Properties predicted by machine learning for possibly hypothetical materials (not first-principles results)

When the In₀.₀₆₂₅Al₀.₉₃₇₅As₀.₆₈₇₅Sb₀.₃₁₂₅/InP interface on a (110) CdS₀.₆₂₅Se₀.₃₇₅ substrate is calculated with ML-HSE06 + SOC (remark: this method failed a lab check), the hole barrier from the first layer into the second is 0.4 eV.
We ran an ML model of a dielectric-dependent hybrid + SOC on β-Al0.25Ga1.75O3/β-Al1.25In0.25Ga0.5O3 on β-Al1.25Ga0.75O3(−201) (remark: this method failed a lab check) and found that its hole barrier from the first layer into the second is 0.0 eV.